| Crystal | Theory | Remark | Electron barrier [eV] |
|---|---|---|---|
| NbSe2–MoS2 monolayer interface | ML-r²SCAN+rVV10 with HSE06 band edges | this method failed a lab check | 1.42 |
| TaS2–SnS monolayer interface | ML-r²SCAN+rVV10 with HSE06 band edges | this method failed a lab check | 1.91 |
| Al(100)–MoTe2 monolayer interface | ML-r²SCAN+rVV10 with HSE06 band edges | this method failed a lab check | 0.63 |
| monolayer GeSe on ZrSiSe | ML-r²SCAN+rVV10 with HSE06 band edges | this method failed a lab check | 1.54 |
| monolayer arsenene on Sn(100) | ML-r²SCAN+rVV10 with HSE06 band edges | this method failed a lab check | 0.70 |
| Zn(0001)–SnO monolayer interface | ML-r²SCAN+rVV10 with HSE06 band edges | this method failed a lab check | 1.63 |
| Cu(110)–phosphorene monolayer interface | ML-r²SCAN+rVV10 with HSE06 band edges | this method failed a lab check | 0.44 |
| monolayer GaSe on Rh(110) | ML-r²SCAN+rVV10 with HSE06 band edges | this method failed a lab check | 1.02 |
| monolayer GeSe on As(0001) | ML-r²SCAN+rVV10 with HSE06 band edges | this method failed a lab check | 1.16 |
| monolayer WSi2N4 on Ni(111) | ML-r²SCAN+rVV10 with HSE06 band edges | this method failed a lab check | 0.78 |
| monolayer BiOI on Cd(10-10) | ML-r²SCAN+rVV10 with HSE06 band edges | this method failed a lab check | -0.42 |
| Mo(100)–WSSe monolayer (Se side down) interface | ML-r²SCAN+rVV10 with HSE06 band edges | this method failed a lab check | 0.78 |